Crystal	Space group	Functional	Remark	Predicted energy gap [eV]
Ge28 Na1 S24 Se6 Tb1	P-1	ML-DFT-r2SCAN	4f levels left out	1.3